A fitted model's guesses for real and hypothetical materials (not calculations).

the tetragonal Ti5Si4(100)/cubic RuAl(110) interface was studied in ML-r2SCAN+rVV10, where its contact potential difference Φ(Ti5Si4) − Φ(RuAl) equals -0.89 eV.
Within ML-r2SCAN+rVV10, the cubic Laves phase MgCu2(100)/hexagonal Mg(10-11) interface is found to have a contact potential difference Φ(MgCu2) − Φ(Mg) of 0.53 eV.